Output of a DFT surrogate for real and hypothetical materials (not calculations)

Formula; Symmetry; Case; Functional; VBM depth below vacuum [eV]
InGaP2; I-42d, No. 122; (110) surface plane, from the bulk band edges; ML-DFT-HSE06; 5.6
Ra2GdTaO6; Fm-3m, No. 225; (111) surface plane, from the bulk band edges; ML-DFT-r2SCAN; 3.1